Surrogate-model predictions

1. orthorhombic ScSi (010) on a tetragonal YSi2 (101) substrate: ML-r²SCAN+rVV10 work of separation (WoS) 1.74 J/m²
2. Fd-3m YPt2(110) on Fm-3m YH2(110): ML-r²SCAN+rVV10 work of separation (WoS) 2.73 J/m²
3. Pnma BaCl2(100) on P21/m TiS3(001): ML-r²SCAN+rVV10 work of separation (WoS) 0.22 J/m²
4. tetragonal W2B (211) on a hexagonal YGa2 (0001) substrate: ML-r²SCAN+rVV10 work of separation (WoS) 3.24 J/m²